Surrogate-model predictions

Sr(111)/SrF₂(110) stack by ML-r2SCAN+rVV10 (remark: this method failed a lab check: a work of adhesion's change between two substrates) -> work of separation W_sep 0.52 J m-2
P63/mmc Os(0001) on R-3m Sr2NI(0001) by ML-r2SCAN+rVV10 (remark: this method failed a lab check: work of separation) -> work of separation W_sep 0.41 J m-2